Calculated results with some random noise added

wurtzite AlN in P63mc, C_N-S_N complex / approximate HSE06 / binding energy (positive if they attract) (Fermi level at mid-gap): 0.88 eV
baddeleyite-type HfO2, nearest-neighbour pair of S occupying one O site and Ta on the Hf sublattice / approximate HSE06 (remark: a level of S_O–Ta_Hf may be missing) / transition level above valence band (+3/+1): 1.33 eV
β-Ga2O3, In on Ga's site next to interstitial O / approximate HSE06 (remark: the host may rearrange around In_Ga–O_i(+2)) / (+2/+1) level measured from the valence band maximum: 0.25 eV
La2O3 in P-3m1, Pd on interstitial sites [+2], hexagonal / approximate r2SCAN / diffusion barrier (within the (0 0 1) plane): 2.15 eV
wurtzite GaN in P63mc, C on the Ga sublattice in the first coordination shell of the N vacancy / approximate HSE06 (remark: C_Ga–v_N can rearrange into a lower defect) / binding energy (positive if they attract) (C_Ga(+1) + v_N(+1) → C_Ga–v_N(+2)): 1.31 eV
GaP in F-43m, nitrogen hopping via vacancies, zinc-blende, on P's site, paired with a vacancy of P, charge -1 / approximate r2SCAN / migration barrier (in all three dimensions): 2.09 eV
α-Al2O3, Hf on Al's site next to a vacancy of O / approximate HSE06 / ε(0/-1) referenced to the valence band edge: 6.65 eV
4H-CSi in P6$_{3}$mc, hexagonal, interstitial fluorine atom complexed with substitutional vanadium on the silicon site / approximate hybrid DFT (HSE06) / (0/−) acceptor level above the valence band: 1.65 eV